Machine-learning estimates for possibly hypothetical materials (not calculations)

* ZrBi7SbPt7Se7N (P4/nmm): ML-r²SCAN+rVV10 density 11.3 g/cc
* TmPb2SbO6 (#148): ML-r²SCAN shifted to the HSE06 gap index of refraction along c at a wavelength of 589 nm 2.31